Surrogate-model predictions

Within ML-r²SCAN, Hf migration by the interstitial mechanism in GaAs [F-43m] (zinc-blende, charge +2) is found to have a migration barrier of 1.74 eV.

Within ML-HSE06, a pair made of an antimony substitutional and a vanadium interstitial defect in c-silicon (remark: shallow levels aren't counted) is found to have a trap level E_t − E_v (+/2+) of 0.63 eV.

Ru migration by the vacancy mechanism in NiSi [Pnma] (orthorhombic, on Si's site, paired with a vacancy of Si) was studied in ML-r²SCAN, where its migration barrier equals 1.81 eV.

Within ML-HSE06, C on Ge's site next to Co on Ge's site in diamond-cubic Ge [Fd-3m] (remark: shallow levels aren't counted) is found to have a trap level E_t − E_v (-/0) of 0.39 eV.

The magnesium–zinc complex (Mg_Ga–Zn_Ga) in CuAu-type InGaAs2 (ordered alloy phase) was studied in ML-predicted HSE06 (remark: shallow levels aren't counted), where its trap level E_t − E_v (-/0) equals 0.04 eV.

The carbon–vacancy complex (C_O–V_Al) in sapphire (aluminum oxide) was studied in ML-estimated HSE06, where its binding energy of the complex for E_F at midgap (energy cost of separating the pair) equals 1.28 eV.

Within ML-estimated HSE06, the lutetium–silicon complex (Lu_Hf–Si_Hf) in ferroelectric orthorhombic hafnia (remark: shallow levels aren't counted) is found to have a trap level E_t − E_v (2-/-) of 5.19 eV.

Within surrogate HSE06, vacancy-assisted diffusion of substitutional sulfur on carbon sites in silicon carbide (SiC) [F-43m] (3C, q = 0) is found to have a migration barrier of 4.19 eV.

Within estimated HSE06, nitrogen hopping between interstitial positions in zirconium dioxide (ZrO2) [P21/c] (monoclinic, q = +1) is found to have a migration barrier of 2.53 eV.

Fe migration by the interstitial mechanism in SnO [P4/nmm] (tetragonal, charge +3) was studied in ML-estimated HSE06, where its migration barrier equals 0.74 eV.

The chlorine–titanium complex (Cl_P–Ti_In) in zinc-blende indium phosphide was studied in ML-estimated HSE06, where its binding energy of the complex for (Cl_P–Ti_In)[0] formed from Cl_P[0] + Ti_In[0] (energy cost of separating the pair) equals 0.54 eV.

The oxygen–titanium complex (O_In–Ti_In) in c-indium(III) oxide was studied in ML-HSE06, where its binding energy of the complex for (O_In–Ti_In)[0] formed from O_In[-] + Ti_In[+] (energy cost of separating the pair) equals 0.93 eV.

As on Si's site next to interstitial N in alpha-quartz SiO2 [P3221] was studied in ML-estimated HSE06, where its binding energy of the complex for E_F at midgap (energy cost of separating the pair) equals 2.51 eV.

The molybdenum–manganese complex (Mo_Al–Mn_i) in w-aluminum nitride was studied in ML-HSE06 (remark: shallow levels aren't counted), where its trap level E_t − E_v (0/+) equals 3.26 eV.

Within ML-HSE06, the fluorine–zinc complex (F_O–Zn_Ti) in antiferrodistortive STO is found to have a binding energy of the complex for (F_O–Zn_Ti)[-] formed from F_O[+] + Zn_Ti[2-] (energy cost of separating the pair) of 0.22 eV.

Tantalum hopping between interstitial positions in zinc telluride (ZnTe) [F-43m] (zinc-blende, q = +3) was studied in surrogate r²SCAN, where its migration barrier equals 1.48 eV.

Within ML-estimated HSE06, the arsenic–selenium complex (As_Mg–Se_O) in rock-salt magnesium oxide is found to have a binding energy of the complex for (As_Mg–Se_O)[2+] formed from As_Mg[2+] + Se_O[0] (energy cost of separating the pair) of 0.96 eV.

Within ML-estimated r²SCAN, nickel hopping between interstitial positions in titanium dioxide (TiO2) [I41/amd] (anatase, q = +1) is found to have a migration barrier of 0.59 eV.

Within ML-r²SCAN, Ta migration by the interstitial mechanism in Ga2O3 [C2/m] (β-phase, charge +2) is found to have a migration barrier of 1.24 eV.

Within surrogate HSE06, the vacancy–sodium complex (V_Ga–Na_i) in zinc-blende gallium antimonide [F-43m] (remark: shallow levels aren't counted) is found to have a trap depth E_c − E_t (2-/-) of 0.71 eV.

The beryllium–vacancy complex (Be_Zn–V_Zn) in zinc-blende ZnSe [F-43m] was studied in estimated HSE06 (remark: shallow levels aren't counted), where its trap level E_t − E_v (-/0) equals 0.62 eV.

Beryllium hopping between interstitial positions in zirconium silicate (ZrSiO4) [I41/amd] (zircon-type, q = +2) was studied in ML-predicted r²SCAN, where its migration barrier equals 0.4 eV.

Within ML-estimated r²SCAN, vacancy-assisted diffusion of substitutional potassium on nitrogen sites in titanium nitride (TiN) [Fm-3m] (rock-salt) is found to have a migration barrier of 3.44 eV.

Lutetium hopping between interstitial positions in hafnium silicate (HfSiO4) [I41/amd] (zircon-type, q = +3) was studied in ML-estimated r²SCAN, where its migration barrier equals 1.28 eV.

Within estimated r²SCAN, fluorine hopping between interstitial positions in tungsten disulfide (WS2) [P63/mmc] (bulk 2H, q = +1) is found to have a migration barrier of 1.31 eV.

Within ML-predicted HSE06, Sb on Mo's site next to Ti on Mo's site in 2H-MoS2 [P63/mmc] (remark: shallow levels aren't counted) is found to have a trap level E_t − E_v (2-/-) of 0.58 eV.

Na on Be's site next to Sr on Be's site in wurtzite BeO [P63mc] was studied in estimated HSE06 (remark: shallow levels aren't counted), where its trap level E_t − E_v (3-/-) equals 9.29 eV.

P on W's site next to Zn on W's site in 2H-WSe2 [P63/mmc] was studied in surrogate HSE06, where its binding energy of the complex for (P_W–Zn_W)[3-] formed from P_W[-] + Zn_W[2-] (energy cost of separating the pair) equals -0.3 eV.

Within ML-HSE06, the cobalt–tin complex (Co_Ge–Sn_Ge) in zinc-blende SiGe (ordered alloy phase) is found to have a binding energy of the complex for E_F at midgap (energy cost of separating the pair) of 0.09 eV.

Na on Cd's site next to P on Te's site in zinc-blende CdTe [F-43m] was studied in ML-estimated HSE06 (remark: shallow levels aren't counted), where its trap level E_t − E_v (2-/0) equals 0.61 eV.

Within ML-HSE06, interstitial Cr next to interstitial vanadium (V, which isn't a vacancy) in wurtzite ZnO [P63mc] is found to have a binding energy of the complex for E_F at the VBM (energy cost of separating the pair) of -2.46 eV.

Vacancy-assisted diffusion of substitutional barium on aluminum sites in aluminum arsenide (AlAs) [F-43m] (zinc-blende, q = -4) was studied in ML-estimated r²SCAN, where its migration barrier equals 2.38 eV.